| Formula | Space group | System | Functional | Formation energy [eV] |
|---|---|---|---|---|
| strontium silver nitride Sr8AgN2 | C2/m, #12 | point defect V_{N}^{0}, N-rich | ML-r²SCAN | 2.01 |